# Estimates from a network trained on simulations

Task: estimate the ML-r²SCAN+rVV10 result for Sr2PtBi3 [Pmm2, #25].
Answer: ε2 at 1 eV excluding the intraband (Drude) term 18.3